Au dissolved in Cu at 800 K / ML-r²SCAN / free energy of segregation to grain boundaries -0.32 eV
Pb dissolved in Ag at 600 K / ML-r²SCAN / free energy of segregation to grain boundaries -0.30 eV
O dissolved in W at 800 K / ML-r²SCAN / free energy of segregation to grain boundaries -3.13 eV
Sn dissolved in Rh at 450 K / ML-r²SCAN / free energy of segregation to grain boundaries -0.56 eV